Surrogate-model predictions for possibly hypothetical materials.

ML-r2SCAN+rVV10 predicts that LaS(100) (Fm-3m) on top of Ta(110) (Im-3m) has a contact potential of -2.86 eV.

ML-r2SCAN predicts that Ti3Co3Ni4Rh2 in #160 has a mean atomic volume of 12.2 Å³ per atom.